MgB2C2 (Cmce, orthorhombic), native B interstitial by ML-r²SCAN with HSE06 band edges (remark: further charges may be stable) => charge-state transition level (0/+) referenced to the VBM 0.93 eV